| compound | symmetry | case | theory | mode-heat-capacity-weighted average anharmonic linewidth as a percentage of frequency |
|---|---|---|---|---|
| Sc₃GaS₆ | R3, No. 146 | at 300 K | ML-r2SCAN | 3.76 |